# Neural-network predictions for possibly hypothetical materials (not calculations)

ML-r2SCAN run on Sr2Ru5B4 [Fmmm] (remark: without LO-TO splitting) finished: highest Γ-point phonon frequency = 673 cm⁻¹
ML-HSE06 run on LiAsF6 [R-3], H at an interstitial site (remark: further charges may be stable) finished: (-1/0) charge transition level above the VBM = 6.08 eV
an ML model of a dielectric-dependent hybrid + SOC run on β-AlIn0.25Ga0.75O3/β-Ga2O3 on β-Al0.25Ga1.75O3(010) (remark: this method failed a lab check) finished: valence band lineup (β-AlIn0.25Ga0.75O3 measured from β-Ga2O3) = -0.06 eV
ML-r2SCAN+rVV10 run on Pd (111)/LaInO3 (010) interface (remark: this method failed a lab check) finished: work of separation = 2.02 J m⁻²